Estimated by a model fitted to DFT

bulk hexagonal BN, complex of a Mo_B substitution and a N atom occupying a B site by estimated HSE06 (remark: shallow levels aren't counted) -> +1/0 thermodynamic level (from VBM) 2.96 eV
anatase TiO2, Zr at a site normally held by Ti and the In_Ti substitutional defect on neighbouring sites by ML-predicted HSE06 -> reaction energy gain for In_Ti(0) + Zr_Ti(0) → In_Ti–Zr_Ti(0) -0.02 eV
wurtzite ZnO, sodium at a zinc site paired with an extra, interstitial carbon atom by ML-HSE06 -> binding energy evaluated at mid-gap 1.32 eV
tetragonal rutile SnO2, complex of Mn on the Sn site and a missing O atom by ML-estimated HSE06 -> binding energy with pair and constituents neutral 1.11 eV
SiGe, ordered as zinc blende (the real alloy is random), complex of substitutional indium on the silicon sublattice and a phosphorus atom occupying a silicon site by ML-estimated HSE06 -> binding energy (positive if they attract) (In_Si(-1) + P_Si(+1) → In_Si–P_Si(0)) 0.33 eV
bixbyite In2O3, diffusing Ge interstitials in charge state +4 by ML-estimated r2SCAN -> long-range migration barrier 1.58 eV
zinc-blende ZnTe, vacancy on the Te sublattice paired with C at a site normally held by Zn at nearest-neighbour distance by estimated HSE06 (remark: shallow levels aren't counted) -> E(+2/0) − E_VBM 0.95 eV
BeO, substitutional W on the Be sublattice diffusing with a Be vacancy in charge state +2, wurtzite by surrogate HSE06 -> migration barrier 2.89 eV
Al2O3 in C2/m, As atom at an interstitial site with charge +3, θ-phase by ML-predicted r2SCAN -> migration enthalpy 1.09 eV
CuAu-I ordered InGaAs2, substitutional Ag on the In site with the Zr_Ga substitutional defect as its nearest neighbour, an ordered alloy by ML-predicted HSE06 -> neutral-state association energy 0.83 eV
C in Fd-3m, substitutional Cl on the C site directly beside As occupying one C site by surrogate HSE06 -> fixed-charge binding energy for As_C(0) + Cl_C(-2) → As_C–Cl_C(-2) 5.17 eV
quartz-type GeO2, complex of a single P atom replacing Ge and La substituting for Ge at nearest-neighbour separation by ML-estimated HSE06 (remark: shallow levels aren't counted) -> +2/+1 level, VBM-referenced 0.68 eV
GaN in P63mc, vacancy-mediated O diffusion, wurtzite, on N's site, paired with a vacancy of N, charge +4 by ML-predicted r2SCAN -> migration barrier 2.43 eV
HfSiO4 in I41/amd, N_int with charge -1, zircon-type by ML-HSE06 -> migration barrier 1.41 eV
fluorite-type NiSi2, Mg_Si-V_Si pair by ML-estimated r2SCAN -> hopping barrier for long-range diffusion 2.08 eV
BAs in F-43m, B-site Mo with an adjacent B vacancy in charge state +1, zinc-blende by ML-estimated HSE06 -> diffusion barrier 3.93 eV
zinc-blende GaSb, complex of Se on the Sb site and a Sb_i interstitial by estimated HSE06 -> pair binding energy for a Fermi level at the conduction band's bottom 0.83 eV
InGaZnO4 in P2/m, As_O-Ge_In pair, an ordered alloy by ML-estimated HSE06 (remark: shallow levels aren't counted) -> position of the +4/+3 level above the VBM 0.86 eV
diamond-cubic Ge, C_Ge substitutional defect and Te at a site normally held by Ge on neighbouring sites by ML-predicted HSE06 (remark: shallow levels aren't counted) -> transition level above valence band (+2/+1) 0.37 eV
HfZrO4 in Pc, nearest-neighbour pair of a single N interstitial and the Sc_Hf substitutional defect, an ordered alloy by ML-estimated HSE06 -> binding energy evaluated at mid-gap -0.02 eV
rhombohedral LaAlO3, 1NN complex of K at a site normally held by Al with one Ni atom in an interstitial position by surrogate HSE06 (remark: shallow levels aren't counted) -> energy of the +4/+3 transition above the valence band top 0.36 eV
zinc-blende GaAs in F-43m, O_As-Ti_Ga complex by ML-predicted HSE06 (remark: shallow levels aren't counted) -> thermodynamic charge transition level (+1/0) from the valence band 0.63 eV
Si, Sb(i), q = +3, diamond-cubic by ML-HSE06 -> migration barrier 1.6 eV
monoclinic ZrO2 in P21/c, one Sc atom in place of a host Zr atom as a nearest neighbour of the Re-on-Zr substitution by ML-estimated HSE06 -> binding energy (positive if they attract) (Re_Zr(+1) + Sc_Zr(-1) → Re_Zr–Sc_Zr(0)) 0.29 eV